Crystal  Symmetry  Theory  Remark  Result
trigonal ZrSe$_2$(0001) deposited on rhombohedral RbHoS$_2$(11-20)  -  ML-r2SCAN+rVV10  this method failed a lab check  work of separation 0.32 J/m²
triclinic Ac$_2$MgMoO$_8$  P-1  ML-HSE06 hybrid DFT  -  predicted band gap 3.06 eV
amorphous Si–N–O (89 at.% Si, 4 at.% N and 7 at.% O, density 2.417 g/cm³)  -  ML-r2SCAN meta-GGA  a learned potential made the glass  static dielectric constant 16.5
(111)-oriented orthorhombic FeHf$_3$Li$_7$O$_8$ surface  Pmmm  ML-r2SCAN meta-GGA  -  surface energy 0.96 J/m2